Calculated results with some random noise added

Calculations on Ge at the Al position next to La at the Al position in α-alumina (space group R-3c) with approximate HSE06 yield a (3+/2+) defect level above the top of the valence band of 0.13 eV.